a-Ge3S6Si10Te81 by ML-r²SCAN+D3 (remark: a learned potential made the glass) => formation energy 0.04 eV/atom
trigonal Ti15Te4C12O2 (space group P-3m1, trigonal) by ML-DFT (r2SCAN) => formation energy -1.09 eV per atom
ErSb on F-terminated diamond(111) by ML-DFT (r2SCAN) => interface energy -5.09 J/m²
rhombohedral Ti2Al (space group R-3m, rhombohedral) by ML-DFT (PBEsol) => bulk modulus 119 GPa